Rough figures, taken from calculations and perturbed at random.

The predicted free energy of grain boundary segregation for Sb in the W matrix (T = 400 K), using approximate r2SCAN, is -1.92 eV.
Question: For migration of the K interstitial in yttrium oxide (Ia-3, bixbyite, q = +1), what is the migration energy (Em) for three-dimensional transport in approximate r2SCAN? Answer: 1.27 eV.
Method: approximate r2SCAN; property: migration energy (Em) for three-dimensional transport; structure: Zn migration by the interstitial mechanism in SiGe (F-43m, ordered zinc-blende, charge +2); value: 0.62 eV.
Next is Si on Sb's site next to interstitial H in zinc-blende GaSb (F-43m), where approximate HSE06 puts the association energy (Fermi energy at the valence band edge, isolated defects minus complex) at about 0.70 eV.
Approximate r²SCAN+rVV10 with HSE06 band edges VBO (CdPSe3 relative to InSe) for a vertical InSe/CdPSe3 heterostructure of monolayers (remark: this method failed a lab check: barrier for holes): 0.38 eV.
With approximate HSE06, the migration energy (Em) for three-dimensional transport for Be migration by the vacancy mechanism in BAs (F-43m, zinc-blende, on B's site, paired with a vacancy of B, charge -4) (remark: The guest and the vacancy have formal charges of one sign, so they may repel, and be kept together only by the definition; In r2SCAN a form with the empty site further from the guest, or the host further rearranged, lies up to 0.3 eV below the lowest compact form; The r2SCAN search in 216 sites also met a path whose top is at only about 3.1 eV) is about 3.8 eV.
